# Output of a DFT surrogate for possibly hypothetical materials (not calculations)

ML-r2SCAN+rVV10 gives the (110) surface of Ni21Ge8 [I41/a] a surface energy of 2.12 J/m2.
an ML model of a dielectric-dependent hybrid+SOC predicts that the KxAg1−xNbO3 (x = 0.5)–SrSnO3 heterointerface, pseudomorphic on AgNbO3(001) (remark: this method failed a lab check) has a hole barrier from the first layer into the second of 1.10 eV.
ML-HSE06 predicts that Np2BrCl8 [C2/m] has an estimated band gap of 0.03 eV.
ML-r2SCAN+rVV10 with HSE06 band edges gives Ru(11-20)/ML SnS (remark: this method failed a lab check) an electron barrier of 0.65 eV.
ML-r2SCAN+rVV10 predicts that PdC10Br2H10Cl2 [P-1] has an estimated band gap of 2.04 eV.
ML-r2SCAN+U predicts that V3O4 [P42/mnm] has a shear modulus of 82 GPa.
ML-RPBE predicts that the (103) surface of Hf3MnNi12 [P4/mmm] has an adsorption energy of H by RPBE of -0.74 eV.
ML-HSE06+SOC predicts that the AlAs0.3125P0.5625Sb0.125–AlAs1−xPx (x = 0.25) heterointerface, pseudomorphic on GaAs(110) (remark: this method failed a lab check) has a hole barrier from the first layer into the second of 0.17 eV.
ML-r2SCAN+U gives ScBiBa2O5 [Amm2, orthorhombic] a hole mass of 1.68 m_e.
ML-r2SCAN with HSE06 band edges predicts that a Cl dopant on an O site in In2O5P [P-1, triclinic] (remark: further charges may be stable) has a transition level above valence band (+1/0) of 3.19 eV.
ML-r2SCAN with HSE06 band edges predicts that the SiGe(001)–NbAl3 interface (remark: this method failed a lab check) has an electron barrier of 0.55 eV.
ML-r²SCAN gives AlRb3H6 [P21/c, monoclinic] a shear modulus of 11.5 GPa.
ML-HSE06 predicts that CdNa2SiO4 [Pc, monoclinic] has an estimated band gap of 4.27 eV.
ML-r²SCAN predicts that a Th3Te4(010) slab [Immm, orthorhombic] has a work function of 3.34 eV.
ML-r²SCAN gives IrGe2 [C2/m, monoclinic] an estimated band gap of 0.00 eV.
ML-r2SCAN+rVV10 gives Mg(10-10)/ML MoSSe (Se side down) a unrelaxed work of separation of 0.53 J/m².